Estimates, from a fitted model

For each compound: ML-estimated E_g [eV]; ML-estimated shear modulus [gigapascals]; ML-estimated formation enthalpy [eV/atom]; ML-estimated Young's modulus [GPa]; ML-estimated average atomic volume [Å³/atom]
lanthanum nickel tin oxide (La2NiSnO6): 3.15 70 -2.8 177 12.78
ErBr2.25I0.75: 4.26 8.4 -2.0 21.7 35.9
Na2MgGeS4: 3.57 16.2 -1.2 41.0 21.5
BeCd13As6Se29: 1.72 14.7 -0.42 38.2 26.4
LiLaGeS4: 3.18 21.7 -1.5 55 22.4
Mg0.5Ni0.5GeN2: 2.62 83 -0.43 218 11.36
Fe0.25Cr0.75SO4: 2.80 44.5 -1.8 109 12.13
PbSeS4: 1.93 12.5 -0.17 30.6 24.5